Estimated by a model fitted to DFT

| crystal | method | remark | W_sep [J m-2] |
|---|---|---|---|
| Pb(001) on Sr-ended SrZrO3(101) (orthorhombic perovskite structure) | surrogate r²SCAN+rVV10 | this method failed a lab check: a work of adhesion's change between two substrates | 0.6 |
| I4/mmm TiAl3(001) on Pbam Bi2Al4O9(010) | surrogate r²SCAN+rVV10 | this method failed a lab check: work of separation | 1.63 |
| Pm-3m TbHg(111) on Fd-3m Si(100) | surrogate r²SCAN+rVV10 | this method failed a lab check: work of separation | 2.74 |
| BaI2(001)/InSb(111)A interface | surrogate r²SCAN+rVV10 | - | 0.35 |
| Nb2C(100)/tetragonal HfO2(001) interface | surrogate r²SCAN+rVV10 | this method failed a lab check: work of separation | 2.19 |
| ZrB2(10-11)/hexagonal BN(0001) interface | surrogate r²SCAN+rVV10 | this method failed a lab check: work of separation | 0.4 |
| LaGaO3(100)/Sr3V2O8(01-12) interface | surrogate r²SCAN+rVV10 | - | 1.53 |
| Pm-3m RuAl(100) on P6/mmm SrPd5(10-10) | surrogate r²SCAN+rVV10 | - | 4.17 |
| Sm(0001)/SrCeN2(10-14) interface | surrogate r²SCAN+rVV10 | this method failed a lab check: work of separation | 1.79 |
| NbSb2(10-1)/WTe2(001) interface | surrogate r²SCAN+rVV10 | - | 0.32 |
| MnBi(10-10)/Cu2GeS3(010) interface | surrogate r²SCAN+rVV10 | this method failed a lab check: work of separation | 0.85 |
| Mo(100)/NbIr(101) interface | surrogate r²SCAN+rVV10 | - | 4.64 |
| RhSi(100)/Mo(110) interface | surrogate r²SCAN+rVV10 | - | 4.27 |
| Ti3AlC(100)/PdSb2(100) interface | surrogate r²SCAN+rVV10 | - | 2.07 |
| Yb3Si5(10-11)/Ti2N(110) interface | surrogate r²SCAN+rVV10 | - | 3.63 |
| Cu3TaS4(100)/Ag2ZnSnS4(001) interface | surrogate r²SCAN+rVV10 | - | 0.88 |
| Im-3m Li(110) on P-3m1 SrMg2N2(10-11) | surrogate r²SCAN+rVV10 | this method failed a lab check: work of separation | 0.82 |
| P42/mnm TaO2(100) on R-3c AlF3(01-12) | surrogate r²SCAN+rVV10 | this method failed a lab check: work of separation | 1.6 |
| Pm-3m AuZn(110) on P4mm BaTiO3(100) | surrogate r²SCAN+rVV10 | this method failed a lab check: work of separation | 1.05 |
| Pt(111)/Bi3Se4(0001) interface | surrogate r²SCAN+rVV10 | - | 1.96 |
| TaAs2(10-1)/PtSi(101) interface | surrogate r²SCAN+rVV10 | - | 1.6 |
| CaZnF4(001)/rhombohedral Ga2O3(01-12) interface | surrogate r²SCAN+rVV10 | - | 1.88 |
| Rh(001) bonded to polar orthorhombic hafnia-structured ZrO2(110) | surrogate r²SCAN+rVV10 | this method failed a lab check: a work of adhesion's change between two substrates | 1.82 |
| trigonal GeO2(10-10)/ZnPtF6(01-12) interface | surrogate r²SCAN+rVV10 | - | 1.7 |
| ScTaO4(110)/PbF2(110) interface | surrogate r²SCAN+rVV10 | - | 0.75 |
| P42/mnm GeO2(110) on Pm-3m CsBr(110) | surrogate r²SCAN+rVV10 | - | 0.58 |
| Pm-3m PdCu3(110) on P4/mmm CoPt(100) | surrogate r²SCAN+rVV10 | - | 4.49 |
| FeCo(110)/Au(100) interface | surrogate r²SCAN+rVV10 | - | 3.39 |
| I-43d Th3P4(110) on Fm-3m Li2Se(110) | surrogate r²SCAN+rVV10 | - | 0.95 |
| TbAs(100)/NbAu2(10-10) interface | surrogate r²SCAN+rVV10 | - | 2.61 |
| TiSi2(021) (Cmcm)/VTc(111) interface | surrogate r²SCAN+rVV10 | - | 4.61 |
| NbGa3(001)/Nb3Ge(100) interface | surrogate r²SCAN+rVV10 | - | 3.59 |